Rough figures, taken from calculations and perturbed at random.

Approximate DFT-r2SCAN predicts the segregation energy from bulk Si for substitutional Se on the Si site at the GaP/Si(001) interface (1.69×10¹⁴ per cm²) to be about -0.2 eV.
The short answer is that the approximate DFT-r2SCAN grain boundary segregation free energy for Pt-doped Au at 850 K is 0.0 eV.
Method: approximate DFT-r2SCAN; property: ΔE<sub>seg</sub> (GaAs bulk → interface); structure: a substitutional Ge impurity (Ga or In site) at the In<sub>0.5</sub>Ga<sub>0.5</sub>P/GaAs(001) interface (0.78×10¹⁴ per cm²); value: 0.0 eV.
The approximate DFT-r2SCAN data give the vacancy–solute binding energy (positive values indicate attraction) for migration of the Nb<sub>Au</sub>–V<sub>Au</sub> pair in fcc gold (Fm-3m) as about 0.12 eV.
